Estimates, from a fitted model

For each compound: ML-estimated electrical resistivity [μΩ cm]; ML-estimated shear modulus G [GPa]; ML-estimated coefficient of linear thermal expansion [10⁻⁶/K]
tetragonal PrAs₂Ru₂ (I4/mmm, #139) 107, 61, 17
Pt₃Si (platinum silicide) 88, 67, 11
tetragonal Yb-Al-Pb compound Yb₂Al₂Pb (P4₂/mnm, #136) 59, 33.8, 16
TmNi2Ge2C 58, 61, 11
Nd₁₀Co₁₃Si₂B₂₁ 70, 89, 8
PrP2Rh2 75, 77, 12
tetragonal K₀.₈₉₃Cu₀.₀₅₇Ni₁.₈₆Te₂ (potassium copper nickel telluride) (I4/mmm, #139) 207, 13.0, 27
Co₄P₃ (cobalt phosphide) 89, 94, 11
SmP₂Rh₂C 118, 81, 9
Eu-Mn-Ag compound Eu₅MnAg₃ 124, 12.6, 26
LaCu2Au2 29.0, 24.3, 15
Na1.8Hf0.66Ti5.34Se6 230, 35.8, 16
LaAgMn₂Ge₃ (lanthanum silver manganese germanide) 133, 51, 15
Ta0.92Mo0.08 23.7, 74, 6.9
CeCrSb₃ (cerium chromium antimonide) 120, 32.5, 14
Sc-Au-Be compound ScAuBe 39.1, 48.8, 12
GdNi₄P₂ (gadolinium nickel phosphide) 93, 73, 12
ErCu₂GeB₂ 51, 80, 10
Ca-Al-Rh compound Ca₃Al₁₃Rh₄ 60, 67, 13
Ti₅Si₆ (titanium silicide) 47.2, 105, 10
SmNiAsO 947, 44.1, 14
K4Ga23 40.2, 23.9, 22
Ca₂Si₂Ni₃ 66, 42.7, 14
Pnma Sc2Si 115, 55, 11